Estimates, from a fitted model

Take the ML-estimated electron affinity EA of NiAgH12C3S3N7 to be 1.6 electron volts.